Rough figures, taken from calculations and perturbed at random

With approximate r2SCAN, we obtain for H_int, q = -1 in Al2O3 (space group R-3c) (corundum) a migration energy (in all three dimensions) of 1.22 eV.
Calculations on silicon hopping via vacancies in Al (space group Fm-3m) (fcc, on Al's site, paired with a vacancy of Al) with approximate r2SCAN yield an energy barrier for diffusion (excluding formation) (in all three dimensions) of 1.16 eV.
With approximate r2SCAN, we obtain for the -2 state of vacancy-assisted Si on In sites (with V_In) in In2O3 (space group Ia-3) (bixbyite) a migration barrier (in all three dimensions) of 1.98 eV.
With approximate r2SCAN, we obtain for the interstitial H atom in bcc Ta a hopping barrier for long-range diffusion (in all three dimensions) of 0.31 eV.
With approximate r2SCAN, we obtain for interstitial La atoms [+3] in Sc2O3 (space group Ia-3) (bixbyite) a migration barrier (in all three dimensions) of 2.34 eV.
With approximate r2SCAN, we obtain for interstitial Al atoms in charge state +3 in rutile SnO2 a hopping barrier for long-range diffusion (along [0 0 1]) of 0.82 eV.
Calculations on substitutional Ge on the Y sublattice diffusing with a Y vacancy [-2] in Y2O3 (space group Ia-3) (bixbyite) with approximate HSE06 yield a migration barrier (in all three dimensions) of 2.52 eV.
Calculations on the interstitial Ca atom [+2] in BAs (space group F-43m) (zinc-blende) with approximate r2SCAN yield a long-range migration barrier (in all three dimensions) of 2.03 eV.